Machine-learning estimates, not calculations

Task: estimate the ML-estimated r2SCAN+rVV10 result for an Ag (001) coating on TaN-terminated Ta₂N (1̄21̄1) (remark: this method has passed no lab check, and failed one on pairs that react).
Answer: interface separation energy 2.7 J m-2

Task: estimate the ML-estimated r2SCAN+rVV10 result for InI (010) (Cmcm) covered by TaB (010) (Cmcm) (remark: this method failed a lab check: work of separation).
Answer: work of separation per unit area 2 J m-2

Q: What does ML-estimated r2SCAN+rVV10 give for NbRu (111) (P4/mmm) covered by Ti₃AlC (111) (Pm3̄m)?
A: The work of separation per unit area is 4.7 J m-2.

Q: What does ML-estimated r2SCAN+rVV10 give for GaPO₄ (101̄0) (P3₁21) covered by ZrO₂ (110) (Fm3̄m)?
A: The work of separation per unit area is 0.9 J m-2.

Task: estimate the ML-estimated r2SCAN+rVV10 result for ZnTe (100) (F4̄3m) covered by NdSb (100) (Fm3̄m) (remark: this method failed a lab check: work of separation).
Answer: work of separation per unit area 0.9 J m-2

Q: What does ML-estimated r2SCAN+rVV10 give for LaFeO₃ (100) (Pnma) covered by Ta₂C (011̄1) (P3̄m1) (remark: this method failed a lab check: work of separation)?
A: The work of separation per unit area is 2.6 J m-2.

Q: What does ML-estimated r2SCAN+rVV10 give for RbN₃ (001) (I4/mcm) covered by NbIr (110) (P4/mmm) (remark: this method failed a lab check: work of separation)?
A: The work of separation per unit area is 1.4 J m-2.

Task: estimate the ML-estimated r2SCAN+rVV10 result for a Mg (0001) coating on PtSi (111) (remark: this method has passed no lab check, and failed one on pairs that react).
Answer: interface separation energy 2.2 J m-2

Task: estimate the ML-estimated r2SCAN+rVV10 result for Rh (110) (Fm3̄m) covered by Be (101̄1) (P6₃/mmc).
Answer: work of separation per unit area 5.2 J m-2

Q: What does ML-estimated r2SCAN+rVV10 give for Zr₂Se (100) (Pnnm) covered by ZrSi₂ (021) (Cmcm)?
A: The work of separation per unit area is 2.1 J m-2.

Task: estimate the ML-estimated r2SCAN+rVV10 result for ScPO₄ (100) (I4₁/amd) covered by BaPdS₂ (010) (Cmcm).
Answer: work of separation per unit area 0.9 J m-2

Q: What does ML-estimated r2SCAN+rVV10 give for GeS (001) (Pnma) covered by Bi₂Ir₂O₇ (110) (Fd3̄m) (remark: this method failed a lab check: work of separation)?
A: The work of separation per unit area is 1.1 J m-2.